Compound	Space group	Functional	D(E_F) [per eV per atom]
MgMn2Zn8GaNi8	R3m	ML-r2SCAN meta-GGA	0.396
RhIrB	Fdd2	ML-r2SCAN meta-GGA	0.81
CrCoNi6	Amm2	ML-r2SCAN meta-GGA	1.02
Zr2CSb	P63/mmc	ML-r2SCAN meta-GGA	0.520
Zr2CuIn	P4/mmm	ML-r2SCAN meta-GGA	0.678
Ta9FeTe18As2	I-4m2	ML-r2SCAN+rVV10	0.385
PbMnIn2Se4	Pm	ML-r2SCAN+rVV10	0.094
Ca5Mg6	Immm	ML-r2SCAN meta-GGA	0.708